# Surrogate-model predictions for possibly hypothetical materials (not first-principles results)

| Crystal | Space group | Method | Result |
|---|---|---|---|
| Zn₅O₄S | P6₃/mmc, hexagonal | ML-r²SCAN, quasi-harmonic to first order | αV/3 at 300 K (r2SCAN) 6.3 10⁻⁶/K |
| AgTi2 | Fm-3m | ML-r²SCAN | mean linear CTE at 300 K 10.0 10⁻⁶/K |